Estimates from a network trained on simulations for known or invented materials (not first-principles results):

Task: estimate the ML-DFT-r2SCAN result for BaSrIrTaO6 (F-43m).
Answer: high-frequency dielectric constant ε_∞ (r2SCAN) 5.96

Task: estimate the ML-HSE06 with spin–orbit coupling result for an Al0.625Ga0.375As0.125P0.875/Al0.1875Ga0.8125As0.25Sb0.75 heterostructure, strained to InAs (001) (remark: this method failed a lab check).
Answer: CBO (Al0.1875Ga0.8125As0.25Sb0.75 − Al0.625Ga0.375As0.125P0.875) 0.36 eV

Task: estimate the ML-DFT-r2SCAN result for monoclinic MnTaS2(110) surface (Pc).
Answer: work function Φ 4.41 eV

Q: What does ML-DFT-r2SCAN give for the In_O + O_In antisite pair in orthorhombic Sr2InAuO (Pnma) (charge: 0)?
A: The formation energy of a close antisite pair is 4.76 eV.

Q: What does ML-r2SCAN+rVV10 give for Al(111) on a zircon-type YVO4(110) substrate (remark: this method failed a lab check)?
A: The work of interfacial separation per unit area is 0.88 J m-2.

Task: estimate the ML-r2SCAN+rVV10 result for orthorhombic TaRuSe4 (Amm2).
Answer: formation energy from the elements -0.68 eV per atom

Task: estimate the ML model of a dielectric-dependent hybrid with spin–orbit coupling result for a K0.5Na0.5NbO3/La0.5Bi0.5Al0.25Lu0.75O3 heterostructure, strained to AgTaO3 (001) (remark: this method failed a lab check).
Answer: CBO (La0.5Bi0.5Al0.25Lu0.75O3 − K0.5Na0.5NbO3) 1.75 eV

Q: What does ML-r2SCAN+rVV10 give for amorphous Se68N32 oxynitride with 32% N (remark: a learned potential made the glass)?
A: The ρ is 3.77 g/cm3.

Q: What does ML-r2SCAN+rVV10 give for a neutral Cd vacancy in MgZnCdIn12As4P10 (P-1) (Cd-rich)?
A: The energy of formation is 2.68 eV.

Task: estimate the ML-r2SCAN with HSE06 band edges result for Ca5Ag3 on Ge(001) (remark: this method failed a lab check).
Answer: Schottky barrier Φ_n 0.27 eV

Q: What does ML-DFT-HSE06 give for monoclinic Sr2InNpS6 (P21/c)?
A: The estimated electronic band gap is 1.55 eV.

Task: estimate the ML-r2SCAN+rVV10 result for P63/mmc K3As(0001) on Pn-3m Cu2O(111) (remark: this method failed a lab check).
Answer: interface separation energy 1.12 J m-2

Q: What does ML-r2SCAN with HSE06 band edges give for a N-for-O substitution (NO) in monoclinic MgTi2O2(PO4)2 (P21/c) (remark: further charges may be stable)?
A: The (0/-) CTL above the VBM is 2.29 eV.

Task: estimate the ML-DFT-HSE06 result for monoclinic Cd3Te2Se (C2/m).
Answer: estimated electronic band gap 1.40 eV

Task: estimate the ML model of a dielectric-dependent hybrid with spin–orbit coupling result for a BaHf0.75Ti0.25O3/LaLu0.75Y0.25O3 heterostructure, strained to PbZr0.5Hf0.5O3 (001) (remark: this method failed a lab check).
Answer: VBO (BaHf0.75Ti0.25O3 − LaLu0.75Y0.25O3) -0.43 eV

Task: estimate the ML-DFT-HSE06 result for triclinic Mn4H5N3FCl (P-1).
Answer: estimated electronic band gap 2.78 eV